amorphous Zr-Si-O (cation ratio Zr:Si = 87:13)
functional: ML-r2SCAN
remark: a learned potential made the glass
εs: 20.8

CoAl on diamond(111)
functional: ML-r2SCAN with HSE06 band edges
remark: this method failed a lab check
electron Schottky barrier: 4.26 eV

amorphous Sr50Ni30Si20 oxide
functional: ML-r2SCAN+rVV10
remark: a learned potential made the glass
formation energy: -2.81 eV atom⁻¹

Na3Ba2US6 (C2/m)
functional: ML-r2SCAN+rVV10
lattice contribution to the thermal conductivity at 300 K (directional average, single isotope per element, r2SCAN + BTE): 1.69 W/m-K

B2SeF6 (P2_1, no. 4)
functional: ML-r2SCAN+rVV10
rigidity modulus: 5.1 GPa

Ta3Mn3N (Fd-3m)
functional: ML-r2SCAN
rigidity modulus: 138 GPa

Mg2As2O7 (magnesium pyroarsenate) (C2/m, no. 12), (001) surface plane
functional: ML-r2SCAN
specific surface energy: 0.87 J/m²

B6H6CuN2O4 (C2/c, no. 15)
functional: ML-r2SCAN+rVV10
predicted band gap: 1.67 eV

Co/6H-SiC (0001) Schottky junction
functional: ML-r2SCAN with HSE06 band edges
remark: this method failed a lab check
electron Schottky barrier: 1.36 eV

PuRh2(311) surface (Fd-3m, no. 227)
functional: ML-r2SCAN
WF: 3.62 eV

P63mc CdSe(10-10) on P4bm Ba2TiSi2O8(100)
functional: ML-r2SCAN+rVV10
remark: this method failed a lab check
work per unit area to separate the interface into two free surfaces: 0.65 J/m²

BaLi12V2Cu2I6O11(101) surface (Fmm2, no. 42), from the bulk band edges
functional: ML-r2SCAN
valence band maximum below the vacuum level: 5.33 eV